Output of a DFT surrogate for materials that may not exist (not simulated directly):

CaAl on amorphous ZrO2; ML-r2SCAN (remark: a learned potential made the glass; this method failed a lab check); effective work function 3.54 eV
Hf2N2Se in P6_3/mmc, Si substituting for N; ML-r2SCAN with HSE06 band edges (remark: further charges may be stable); transition level above valence band (+1/0) 1.09 eV
Y5Fe2Nb2Ge2N7 in I4/mmm; ML-r2SCAN; predicted band gap 0.00 eV
ZnTe/InAs0.75P0.25 on InP(001); ML-HSE06 + SOC (remark: this method failed a lab check); electron barrier from the first layer into the second -1.47 eV